ML-r2SCAN shifted to the HSE06 gap predicts that Cr3PdO6 [P21/c] has an efficiency of an ideal solar cell 0.5 μm thick by direct absorption of 25.0 %. ML-DFT (r2SCAN) predicts that Sc2MoCu intermetallic [P4/mmm] has a hydrostatic bulk modulus of 104 GPa.